Estimates, from a fitted model

ML-estimated static dielectric constant:
EuICl 9
Ba2TbTa0.1Nb0.9Ce0.018O6.036 41
Tm2Te2O7 15
Sr0.06Ca0.94MnS3 14
CsFeSe2O6 10
Ag2CdS2O8 10
SrTl2S4 19
Sr3EuTa3O12 29